Values estimated by a neural network for known or invented materials

ML-DFT-r2SCAN predicts that a neutral N vacancy defect (VN) in rhombohedral As3N [R-3m] (N-rich) has a defect formation energy of 0.68 eV.
ML-DFT-r2SCAN predicts that a neutral I vacancy in Ba2Gd2W6Si6C3I [P4/mmm] (I-rich) has a defect formation energy of 2.42 eV.
ML-r²SCAN+rVV10 gives a neutral O vacancy defect (VO) in monoclinic Na3O4Tm [P2/c] (O-rich) a defect formation energy of 1.51 eV.
ML-DFT-r2SCAN gives a neutral Os vacancy defect (VOs) in orthorhombic Au3Os5Ta24 [C222] (Os-rich) a defect formation energy of 4.04 eV.
ML-r²SCAN+rVV10 predicts that a neutral Cu vacancy defect (VCu) in hexagonal CuGeLu3Se7 [P63] (Cu-rich) has a defect formation energy of 0.90 eV.
ML-DFT-r2SCAN gives a neutral S vacancy defect (VS) in trigonal CaS2Zn [P3m1] (S-rich) a defect formation energy of 3.74 eV.
ML-DFT-r2SCAN predicts that a neutral Te vacancy defect (VTe) in orthorhombic Ba2BeTe3 [Pnma] (Te-rich) has a defect formation energy of 3.54 eV.
ML-DFT-r2SCAN predicts that a neutral Ir vacancy defect (VIr) in tetragonal IrLu2O6 [P42/mnm] (Ir-rich) has a defect formation energy of 8.44 eV.
ML-r²SCAN+U predicts that a neutral O vacancy defect (VO) in monoclinic Ga7InNb8O32 [Cm] (O-rich) has a defect formation energy of 4.21 eV.
ML-DFT-r2SCAN gives a neutral Si vacancy defect (VSi) in orthorhombic FeHfSi3 [Pba2] (Si-rich) a defect formation energy of 1.30 eV.
ML-DFT-r2SCAN gives a neutral N vacancy defect (VN) in monoclinic InN4TaZr [C2/m] (N-rich) a defect formation energy of 1.72 eV.
ML-DFT-r2SCAN gives a neutral Hf vacancy defect (VHf) in tetragonal DyGeHf [P4/nmm] (Hf-rich) a defect formation energy of 2.47 eV.
ML-DFT-r2SCAN predicts that a neutral N vacancy defect (VN) in orthorhombic GaMg3N [Cmcm] (N-rich) has a defect formation energy of 2.92 eV.
ML-DFT-r2SCAN predicts that a neutral Li vacancy defect (VLi) in cubic BC4LiN4 [P-43m] (Li-rich) has a defect formation energy of 7.00 eV.
ML-DFT-r2SCAN predicts that a neutral Ca vacancy defect (VCa) in cubic Ca5Ge6Ni6 [Im-3m] (Ca-rich) has a defect formation energy of 2.34 eV.
ML-DFT-r2SCAN gives a neutral Se vacancy in Zn2TeSe [P-6m2] (Se-rich) a defect formation energy of 3.69 eV.
ML-DFT-r2SCAN predicts that a neutral O vacancy defect (VO) in hexagonal B2N3O3Ti11 [P-6] (O-rich) has a defect formation energy of 5.57 eV.
ML-DFT-r2SCAN gives a neutral C vacancy in Dy6In2C [Fm-3m] (C-rich) a defect formation energy of 1.82 eV.
ML-r²SCAN+U predicts that a neutral Sr vacancy defect (VSr) in cubic O8SiSr6 [Fm-3m] (Sr-rich) has a defect formation energy of 6.92 eV.
ML-DFT-r2SCAN gives a neutral Sc vacancy defect (VSc) in triclinic Ba3O9Sc4 [P-1] (Sc-rich) a defect formation energy of 12.30 eV.
ML-DFT-r2SCAN gives a neutral Co vacancy defect (VCo) in full-Heusler AlCo2Fe (Co-rich) a defect formation energy of 1.78 eV.
ML-DFT-r2SCAN predicts that a neutral Ta vacancy defect (VTa) in triclinic Cu3O8Ta2 [P-1] (Ta-rich) has a defect formation energy of 13.87 eV.
ML-DFT-r2SCAN predicts that a neutral Au vacancy defect (VAu) in hexagonal As2Au4Ga2Ge4Sc7 [P-62m] (Au-rich) has a defect formation energy of 1.01 eV.
ML-DFT-r2SCAN gives a neutral O vacancy defect (VO) in orthorhombic GaLaO3 [Pnma] (O-rich) a defect formation energy of 5.67 eV.